Approximate values: calculated results with some random noise added.

Turning to Cl as an interstitial at the interface of Al0.25Ga0.75N on GaN(0001) (2.85×10¹⁴ per cm²) (remark: a nearly equal site gives another shift), the approximate DFT-r2SCAN segregation energy from bulk Al0.25Ga0.75N amounts to -0.10 eV.
This section concerns Va_Zn-mediated Be_Zn diffusion in zinc telluride (F-43m, #216, zinc-blende, q=-2), whose 3D migration barrier in approximate DFT-r2SCAN is 1.46 eV.
The approximate DFT-r2SCAN number for the segregation energy at the most favorable site of the W(Pt) alloy at 800 K is about -2.0 eV.
The approximate DFT-r2SCAN number for the energy on the substitutional site in the interior of Si relative to the main interface site of magnesium occupying Ge or Si lattice sites at the interface of germanium on (111)-oriented silicon (1.95×10¹⁴ per cm²) is about 1.0 eV.
Modelling a film of I4_1/amd Sn (110) on Pnma SrCaSi (001) (remark: this method failed a lab check: work of separation) with approximate r²SCAN+rVV10, one finds that the work per unit area to separate the interface into two free surfaces is 1.69 J/m^2.
What does approximate r²SCAN+rVV10 with HSE06 band edges give for the barrier height for electrons going from CdSiAs2 to CsPbF3 of a Pm-3m CsPbF3 (100)/I-42d CdSiAs2 (110) junction? about 0.07 eV.
For the dopant segregation energy referenced to the bulk for Sn for Si in the film (site 1, with 6 Ti and 2 Si as neighbours) at a contact of amorphous Ti0.50Si0.50 on Si, sample 11, the approximate r²SCAN (Ansatz, unrelaxed, k points: 4, spin orbit: False) value is 0.53 eV.
The approximate DFT-HSE06 data give the binding energy of the complex (positive = bound) for neutral defects for the Be-F pair (Be_Ga–F_i) in α-gallium(III) nitride (remark: Be_Ga–F_i can rearrange into a lower defect; F_i can rearrange into a lower defect) as about 2.44 eV.
For reference, the approximate DFT-r2SCAN lowest total energy found for defects 4.27 Å apart minus that of the nearest pair in the -3 charge state for the C-Sc pair (C_O–Sc_Zr) in monoclinic zirconium oxide is -0.5 eV.
The ΔE (interstitial in Ge bulk minus main interface site) that approximate DFT-HSE06 assigns to Li as an interstitial at the interface of GaAs on Ge(110) (1.46×10¹⁴ per cm²) is about 0.00 eV.
The (+4/+3) charge transition level above the VBM that approximate DFT-r2SCAN assigns to the Sc-Si pair (Sc_Si–Si_C) in 4H-silicon carbide (P6_3mc, #186) (remark: Sc_Si–Si_C(+4) may not be converged) is about 0.30 eV.
In this work, the n-SBH change for Ga for Ge in the film (site 10, with 8 Ti as neighbours) at a contact of amorphous Ti0.50(Si,Ge)0.50 on Si0.5Ge0.5, sample 17 at the approximate r²SCAN (Ansatz, unrelaxed, k points: 4) level is -0.1 eV.
Evaluating the (+1/0) charge transition level above the VBM for the B-Ga pair (B_Ga–Ga_As) in zinc-blende gallium(III) arsenide (F-43m, #216) (remark: B_Ga–Ga_As can rearrange into a lower defect) with approximate DFT-HSE06 gives -0.14 eV.
The approximate DFT-HSE06 prediction for the segregation energy from bulk Si0.5Ge0.5 of the Si0.5Ge0.5/Ge(001) heterojunction with an interfacial Ge or Si atom replaced by As (1.55×10¹⁴ per cm²) (remark: the alloy is an ordered stand-in) is 0.0 eV.
The (+1/0) charge transition level above the VBM obtained with approximate DFT-r2SCAN for Ca on Al's site next to Hf on Al's site in wurtzite AlN (P63mc) is 0.7 eV.
With exchange and correlation described by approximate DFT-r2SCAN, the lowest total energy found for defects 4.7 Å apart minus that of the nearest pair in the +2 charge state for Cl on Se's site next to In on Zn's site in zinc-blende ZnSe (F-43m) is -0.3 eV.
Within the approximate r²SCAN with hybrid band edges approximation, the electron barrier height for an a-GeO1.71N0.19 gate dielectric on GaN (remark: a learned potential made the glass; this method failed a lab check: barrier for electrons) takes the value about 0.68 eV.
